Q: What does ML-r2SCAN give for the (101) surface of TbFeGe (space group Pnma)?
A: The surface energy per unit area is 1.22 J/m².

Task: estimate the ML-r2SCAN result for CoCeSi2 (space group Cmcm).
Answer: plasma frequency 2.54 eV

Q: What does ML-r²SCAN+rVV10 give for a V(110)/CaMg2N2(0001) stack (remark: this method failed a lab check)?
A: The interfacial work of separation is 1.76 J/m².

Q: What does ML-r²SCAN+rVV10 give for the (10-14) surface of Zn5Te4Se (space group R3m)?
A: The surface energy per unit area is 0.49 J/m².

Q: What does ML-r²SCAN+rVV10 give for non-crystalline Al0.43Si0.3Ca0.27O1.515 (remark: a learned potential made the glass)?
A: The density ρ is 2.79 g/cc.

Q: What does ML-r²SCAN+rVV10 give for S11H11FO2 (space group Cc)?
A: The electron band mass is 4.6 mₑ.

Q: What does ML-HSE06 give for a substitutional hydrogen impurity at the sulfur site (H_S) in NdLiS2 (space group I41/amd) (remark: further charges may be stable; 4f levels left out)?
A: The ε(-/0) − Ev is 2.61 eV.

Q: What does ML-r²SCAN0 give for PuSc2Na3S6 (space group C2/m)?
A: The optical permittivity ε_opt is 4.85.

Q: What does ML-HSE06 give for ZnCo2F6 (space group P42/mnm)?
A: The estimated band-gap energy is 4.91 eV.

Q: What does ML-r²SCAN+rVV10 with HSE06 band edges give for a W2C(101)/YOF(0001) Schottky contact (remark: this method failed a lab check)?
A: The Ec − EF at the interface is 2.34 eV.

Task: estimate the ML-HSE06 result for the Na5SiAs3(001) surface (space group P21/c) (from the bulk band edges).
Answer: IP 3.23 eV

Task: estimate the ML-r²SCAN with HSE06's shift result for non-crystalline silicon barium boron oxynitride (Ba/(Si+Ba+B) = 0.2, B/(Si+Ba+B) = 0.12, N/(N+O) = 0.47) (remark: a learned potential made the glass; this method failed a lab check).
Answer: estimated optical gap E_opt from Tauc extrapolation 4.81 eV